Crystal	Space group	System	Method	Remark	Acceptor ionization energy (0/-1) [eV]
MgO₃Ti	R3̄, no. 148	N_{O}	ML-DFT-HSE06	further charges may be stable	2.23
CdCu₂S₂SiTe₂	Fmm2, no. 42	Bi_{Te}	ML-DD-RSH-CAM	further charges may be stable	0.80
Er₂SrTe₄	Pnma, no. 62	Zn_{Sr}	ML-r2SCAN with HSE06 band edges	further charges may be stable; 4f levels left out	1.30
AlAs₃Ba₃	Cmce, no. 64	Mg_{Al}	ML-r2SCAN+rVV10 with HSE06 band edges	further charges may be stable	0.10
AlAsCa₂Ge	P2₁/m, no. 11	V_{As}	ML-DFT-HSE06	further charges may be stable	0.73
CoCuS₂	P2₁/m, no. 11	S_{Cu}	ML-DFT-HSE06	further charges may be stable	0.87
N₂W	Fd3̄m, no. 227	Tm_{W}	ML-r2SCAN with HSE06 band edges	further charges may be stable; 4f levels left out	0.47
O₄SrY₂	Cmcm, no. 63	Cr_{Y}	ML-r2SCAN with HSE06 band edges	further charges may be stable	3.83
Ba₂LiN₄Re	P2₁/m, no. 11	Mo_{Re}	ML-r2SCAN with HSE06 band edges	further charges may be stable	0.90
Ba4Sb6O19	I23	C on Sb's site	ML-DFT-HSE06	further charges may be stable	1.18
O₂Ti	P2₁/c, no. 14	Nb_{Ti}	ML-r2SCAN with HSE06 band edges	further charges may be stable	3.68
Al₂MgS₄	R3̄m, no. 166	Mg_{Al}	ML-DFT-HSE06	further charges may be stable	0.46
MoSSe	P6₃mc, no. 186	Al_{Mo}	ML-DFT-HSE06	further charges may be stable	0.26
GeC7	P-43m	Pt on Ge's site	ML-DFT-HSE06	further charges may be stable	2.20
CuMg2AlS4	I-42m	Cu on Mg's site	ML-r2SCAN with HSE06 band edges	further charges may be stable	1.42
Be₃HgTe₄	P4̄3m, no. 215	V_{Be}	ML-DFT-HSE06	further charges may be stable	0.25
Al₂C₃N₆	R3̄c, no. 167	Si_{N}	ML-r2SCAN with HSE06 band edges	further charges may be stable	3.16
Cd₂HgO₃	R3̄m, no. 166	Ag_{Hg}	ML-r2SCAN with HSE06 band edges	further charges may be stable	0.92
grossular (Al₂Ca₃O₁₂Si₃)	-	Be_{Al}	ML-DFT-HSE06	further charges may be stable	1.16
Cu₂HfSeTe₂	C2/m, no. 12	Nb_{Hf}	ML-DFT-HSE06	further charges may be stable	0.78
O₄SnTi	I4₁md, no. 109	Al_{Ti}	ML-r2SCAN with HSE06 band edges	further charges may be stable	0.60
GeO₆SrTe	P312, no. 149	Mg_{Sr}	ML-DFT-HSE06	further charges may be stable	4.91
RaLuAgS3	C2/m	Lu vacancy	ML-r2SCAN with HSE06 band edges	further charges may be stable	0.11
AgGaTe2	I-42d	N on Te's site	ML-r2SCAN+rVV10 with HSE06 band edges	further charges may be stable	0.02
AuAlTe2	Ibam	Cu on Al's site	ML-r2SCAN+rVV10 with HSE06 band edges	further charges may be stable	0.37
Ga8As7P	F-43m	Mg on Ga's site	ML-DFT-HSE06	further charges may be stable	0.03
Bi₃La₃O₂₄Ra₆Y₄	P31m, no. 157	Sn_{Bi}	ML-r2SCAN with HSE06 band edges	further charges may be stable	0.87
CdCu₂GeSTe₃	Cm, no. 8	O_{S}	ML-r2SCAN+rVV10 with HSE06 band edges	further charges may be stable	0.90
K₂O₈PbSe₂	Pmc2₁, no. 26	Sn_{Pb}	ML-DFT-HSE06	further charges may be stable	3.98
As₂BeSn	I4̄2d, no. 122	O_{As}	ML-r2SCAN with HSE06 band edges	further charges may be stable	0.40
InLiMg₂Te₄	Pmn2₁, no. 31	Mg_{In}	ML-r2SCAN+rVV10 with HSE06 band edges	further charges may be stable	0.44
KLi4NbO5	P-1	W on Nb's site	ML-r2SCAN with HSE06 band edges	further charges may be stable	4.99